Crystal  Symmetry  Case  Functional  Surface formation energy [J/m^2]
zirconium tin nitride (Zr3SnN2)  P63/mmc, no. 194  (10-10)-oriented surface  ML-r2SCAN meta-GGA  1.5